ML-r²SCAN and r²SCAN+rVV10 predicts that Ba2CaGa2As4 in C2/m has a high-frequency dielectric constant of 10.8.
ML-r²SCAN+rVV10 gives Ti5MnHgS12 in C2/m (temperature: 300) a r2SCAN-BTE orientationally averaged lattice thermal conductivity at room temperature in the isotopically pure limit of 2.09 W/(m·K).
ML-r2SCAN predicts that GaFe2Pd8 in C2/m has an estimated band gap of 0.00 eV.
ML-r2SCAN gives HfVIrAl(110) surface in F-43m (from the bulk band edges) an ionization energy of 4.20 eV.
ML-r2SCAN predicts that OsRh2P2Pt(103) surface in P4mm has a H adsorption energy (r2SCAN) of -0.75 eV.
ML-r2SCAN predicts that Ca2ZnMoO6(100) surface in I4/m has an ionization energy of 6.21 eV.
ML-r²SCAN+rVV10 predicts that C4H6O2N2 in P2_1/c has a formation energy from the elements of -0.37 eV atom⁻¹.
ML-HSE06 + spin-orbit coupling gives InP/Al0.4375Ga0.5625As0.5Sb0.5 on InP(001) (remark: this method failed a lab check) a valence-band offset (InP minus Al0.4375Ga0.5625As0.5Sb0.5) of -0.64 eV.